Output of a DFT surrogate for possibly hypothetical materials:

intermetallic La2Ag3CuZn4 (P-4m2)
functional: ML-r2SCAN
plasmonic figure of merit −ε′/ε″ at 633 nm: 1.03

F22H26Sr2N8O18 (P-1)
functional: ML-r²SCAN+rVV10
second-order elastic constant C13: 15 GPa

strontium calcium manganese oxide (Sr2CaMnO4) (Cm)
functional: ML-r2SCAN
F_vib(200 K): 33.3 meV/atom

palladium vanadium oxide (PdV2O7) (P21/c)
functional: ML-r2SCAN
F_vib(50 K): 77.6 meV/atom